| formula | functional | remark | result |
|---|---|---|---|
| Si-Sc-O glass (cation ratio Si:Sc = 57:43) | ML-DFT-r2SCAN | a learned potential made the glass | estimated bandgap energy with band tails included 4.30 eV |
| Ti24.4Si12O45.2N18.4 glass | ML-DFT-r2SCAN | a learned potential made the glass | estimated bandgap energy with band tails included 2.00 eV |
| gallium-arsenic-tellurium glass (8 at.% Ga, 28 at.% As and 64 at.% Te) | ML-DFT-HSE06 | a learned potential made the glass | estimated electronic gap not counting tail states 1.31 eV |
| Si21.4Al10.5La8.5O36.4N23.3 glass | ML-DFT-r2SCAN | a learned potential made the glass | estimated bandgap energy with band tails included 3.15 eV |
| amorphous Si22S78 | ML-r2SCAN+D3 | a learned potential made the glass | estimated electronic gap not counting tail states 2.88 eV |
| amorphous Si96Al4 oxynitride with 28% N | ML-DFT-HSE06 | a learned potential made the glass | estimated bandgap energy with band tails included 4.82 eV |
| germanium-selenium glass (26 at.% Ge and 74 at.% Se) | ML-r2SCAN+D3 | a learned potential made the glass | estimated electronic gap not counting tail states 1.78 eV |
| amorphous La52Si24Sc15Ta9 oxide | ML-DFT-r2SCAN | a learned potential made the glass | estimated bandgap energy with band tails included 4.28 eV |